Machine-learning estimates, not calculations

Formula  Functional  Work of separation per unit area [J/m²]
film of orthorhombic Ba$_2$In$_2$O$_5$(100) on tetragonal Ba$_2$SnO$_4$(001)  ML-predicted r²SCAN+rVV10  1.16
Pm-3m Ni3Si(110) on Fm-3m Ir(110)  ML-predicted r²SCAN+rVV10  5.74